{"formula": "Ce2SF4", "sg": "R-3m", "xc": "ML-r2SCAN+U", "hole effective mass [m_0]": 22.1}
{"formula": "CaSnO3", "sg": "Pm-3m", "xc": "ML-r2SCAN, averaged at 300 K, over all directions", "average hole effective mass [m_0]": 1.64}
{"formula": "rhombohedral CuTiV2O6", "sg": "No. 146", "xc": "ML-r2SCAN+U", "hole effective mass [m_0]": 5.9}
{"formula": "orthorhombic Nb3CrB2Se8", "sg": "No. 31", "xc": "ML-r2SCAN", "hole effective mass [m_0]": 1.66}
{"formula": "TiNiSn", "sg": "F-43m", "xc": "ML-r2SCAN", "hole effective mass [m_0]": 1.33}
{"formula": "tetragonal Al2CdGeN4", "sg": "No. 121", "xc": "ML-r2SCAN", "hole effective mass [m_0]": 1.25}
{"formula": "monoclinic SrBiTiO3F3", "sg": "No. 7", "xc": "ML-r2SCAN+rVV10", "hole effective mass [m_0]": 2.80}
{"formula": "monoclinic CaB2N2H10", "sg": "No. 5", "xc": "ML-r2SCAN+rVV10", "hole effective mass [m_0]": 1.77}